Estimates for ideal, clean interfaces

{"compound": "cubic ZnGa2O4(100)/cubic CsBr(110)", "method": "ML-r2SCAN+rVV10", "work of separation [J/m²]": 0.7}
{"compound": "Pm-3m Ti3AlC(100) on F-43m LiZnP(110)", "method": "ML-r2SCAN+rVV10", "remark": "this method failed a lab check: work of separation", "work of separation [J/m²]": 1.8}